# Machine-learning estimates for real and hypothetical materials

- Y₁₀Si₁₇ in Imm2, No. 44: ML-DFT-PBEsol shear modulus μ 59 GPa
- ZrTi₃Ni₃PtS₁₂ in Cmcm, No. 63: ML-r²SCAN+rVV10 shear modulus μ 36.6 GPa